* a-(Y2O3)0.624(SiO2)0.291(La2O3)0.085: ML-r2SCAN+rVV10 (remark: a learned potential made the glass) Young's modulus 103 GPa
* Co65Ge22Sb13 metallic glass: ML-r2SCAN+rVV10 (remark: a learned potential made the glass) Young's modulus 113 GPa
* a-(TiO2)0.667(Nb2O5)0.19(HfO2)0.143: ML-r2SCAN+rVV10 (remark: a learned potential made the glass) Young's modulus 107 GPa
* a-Sc19As32Sb31Se18: ML-r2SCAN+rVV10 (remark: a learned potential made the glass) Young's modulus 40.7 GPa
* amorphous Ni58Hf23La19 oxide: ML-r2SCAN+rVV10 (remark: a learned potential made the glass) Young's modulus 104 GPa
* amorphous Au32H32Al36: ML-DFT (r2SCAN) (remark: a learned potential made the glass; the modulus is about 15% above a fully relaxed glass's) Young's modulus 81 GPa
* a-(ZnO)0.798(Al2O3)0.093(GeO2)0.109: ML-r2SCAN+rVV10 (remark: a learned potential made the glass) Young's modulus 93 GPa
* amorphous Si89O11 at 2.329 g/cm³: ML-r2SCAN+rVV10 (remark: a learned potential made the glass) Young's modulus 112 GPa
* a-(HfO2)0.98(Al2O3)0.02: ML-r2SCAN+rVV10 (remark: a learned potential made the glass) Young's modulus 153 GPa
* a-Co29Mn27B18P26: ML-DFT (r2SCAN) (remark: a learned potential made the glass; the modulus is about 15% above a fully relaxed glass's) Young's modulus 165 GPa
* a-(SiO2)0.497(In2O3)0.183(TiO2)0.32: ML-r2SCAN+rVV10 (remark: a learned potential made the glass) Young's modulus 86 GPa
* a-(B2O3)0.317(HfO2)0.621(La2O3)0.062: ML-r2SCAN+rVV10 (remark: a learned potential made the glass) Young's modulus 96 GPa
* a-Y9Si18Sb7Se66: ML-r2SCAN+rVV10 (remark: a learned potential made the glass) Young's modulus 17.5 GPa
* amorphous Sb22Se15Ge63: ML-r2SCAN+rVV10 (remark: a learned potential made the glass) Young's modulus 49.7 GPa
* a-(TiO2)0.765(Ta2O5)0.16(La2O3)0.074: ML-r2SCAN+rVV10 (remark: a learned potential made the glass) Young's modulus 107 GPa
* Cu75Hf25 metallic glass (at.%): ML-DFT (r2SCAN) (remark: a learned potential made the glass; the modulus is about 15% above a fully relaxed glass's) Young's modulus 97 GPa